These calculated values have been blurred a little, so none is exact.

Our approximate DFT-r2SCAN estimate of the upper bound on the migration barrier (in all three dimensions) for interstitial argon ($\mathrm{Ar_{i}}$) diffusion in wurtzite zinc monoxide (net charge 0) is 0.85 eV.
Property: valence offset (film less substrate); system: the tetragonal Ca$_4$As$_2$O(001)/cubic KMgF$_3$(100) heterojunction; approximate r2SCAN+rVV10 with HSE06 band edges value: about 6.73 eV.
Note that the approximate DFT-r2SCAN lowest energy found relative to the nearest pair (charge -2, 4.57 Å apart) for a nitrogen–nitrogen defect pair ($\mathrm{N_{O}}$–$\mathrm{N_{O}}$) in cubic yttrium sesquioxide (Ia$\bar{3}$) is about 0.1 eV.
In approximate DFT-r2SCAN, the upper bound on the migration barrier (in all three dimensions) associated with interstitial lithium ($\mathrm{Li_{i}}$) diffusion in θ-aluminum(III) oxide (singly positive) is about 1.5 eV.
The entry for In0.1875Al0.4375Ga0.375N/GaN on GaN(10−10) (remark: this method failed a lab check: barrier for holes) records the approximate HSE06 with spin–orbit coupling hole barrier from the first layer into the second as 0.08 eV.
The approximate r2SCAN+rVV10 result for the unrelaxed work of separation of monolayer arsenene on Td-WTe2 is about 0.13 J/m².
Result for Cd substituting for Ga or In at the In$_{0.5}$Ga$_{0.5}$As/InP(001) interface (0.72 x 10^14 cm^-2), approximate DFT-r2SCAN level, segregation energy (from the interior of In0.5Ga0.5As): about 0.10 eV.
Question: For a nitrogen–magnesium defect pair ($\mathrm{N_{O}}$–$\mathrm{Mg_{Zn}}$) in wurtzite zinc monoxide (P6$_3$mc), what is the transition level above valence band (0/-1) in approximate DFT-r2SCAN? Answer: about 0.70 eV.
The partition energy (inside In0.5Al0.5As less inside In0.5Ga0.5As) that approximate DFT-r2SCAN assigns to magnesium incorporated on aluminum, gallium or indium sites at the interface between In$_{0.5}$Al$_{0.5}$As and the In$_{0.5}$Ga$_{0.5}$As(001) substrate (1.44 x 10^14 cm^-2) is about 0.11 eV.
This section concerns a solid solution of scandium in aluminum at a temperature of 600 K, whose segregation energy at the deepest site in approximate DFT-r2SCAN is about -0.69 eV.
This section concerns crystalline ZrAlN$_2$/a-HfO$_2$, interfacial oxygen 4.5 nm⁻² (remark: a learned potential made the glass), whose unrelaxed work of separation in approximate DFT-r2SCAN is 4.91 J/m².
